Machine-learning estimates, not calculations

When Fm-3m Ag(111) on Fm-3m Rh2P(100) is calculated with ML-r²SCAN+rVV10, the ideal work of separation (W_sep) is 2.9 J m⁻². When cubic LaMg(110) on trigonal ThCu₂P₂(101̄1) is calculated with ML-r²SCAN+rVV10 (remark: this method failed a lab check: work of separation), the ideal work of separation (W_sep) is 1.6 J m⁻². We ran ML-r²SCAN+rVV10 on cubic TbHg(100) on cubic InP(100) (remark: this method failed a lab check: work of separation) and found that its ideal work of separation (W_sep) is 3 J m⁻². We ran ML-r²SCAN+rVV10 on monoclinic CuAl(001) on tetragonal Ba₂ZrO₄(001) (remark: this method failed a lab check: work of separation) and found that its ideal work of separation (W_sep) is 1.4 J m⁻². We ran ML-r²SCAN+rVV10 on cubic FeCo(110) on cubic K₂O(111) (remark: this method failed a lab check: work of separation) and found that its ideal work of separation (W_sep) is 0.7 J m⁻². When cubic LaSn₃(100) on cubic ScSb(100) is calculated with ML-r²SCAN+rVV10, the ideal work of separation (W_sep) is 1.1 J m⁻². We ran ML-r²SCAN+rVV10 on orthorhombic CrB₄(101) on cubic YZn(100) and found that its ideal work of separation (W_sep) is 3.1 J m⁻². When the Ir(111)–B-terminated AlB₂(0001) (aluminium diboride type) interface is calculated with ML-r²SCAN+rVV10 (remark: this method has passed no lab check, and failed one on pairs that react), the separation work is 3.7 J m⁻². We ran ML-r²SCAN+rVV10 on P21212 Pd7Se4(100) on P-3m1 Ti2O(0001) and found that its ideal work of separation (W_sep) is 4.3 J m⁻². When tetragonal Mo₅Si₃(100) on monoclinic ScTaO₄(010) is calculated with ML-r²SCAN+rVV10 (remark: this method failed a lab check: work of separation), the ideal work of separation (W_sep) is 1.3 J m⁻². We ran ML-r²SCAN+rVV10 on tetragonal AlInP₂(112) [zincblende (110)] on cubic Cu₃VSe₄(110) and found that its ideal work of separation (W_sep) is 1 J m⁻². When Cmcm ScGe(001) on Fm-3m PaAs(100) is calculated with ML-r²SCAN+rVV10, the ideal work of separation (W_sep) is 1.6 J m⁻². We ran ML-r²SCAN+rVV10 on TiSi₂(021) [Cmcm] on hexagonal AuSn(0001) and found that its ideal work of separation (W_sep) is 2.5 J m⁻². When tetragonal ZnSiAs₂(110) on orthorhombic Na₂PtO₂(001) is calculated with ML-r²SCAN+rVV10, the ideal work of separation (W_sep) is 0.4 J m⁻². We ran ML-r²SCAN+rVV10 on P-31c Ti3O(0001) on Fm-3m PaN(111) and found that its ideal work of separation (W_sep) is 3.8 J m⁻². When cubic VTc(110) on rhombohedral BaTiF₆(112̄0) is calculated with ML-r²SCAN+rVV10 (remark: this method failed a lab check: work of separation), the ideal work of separation (W_sep) is 0.7 J m⁻².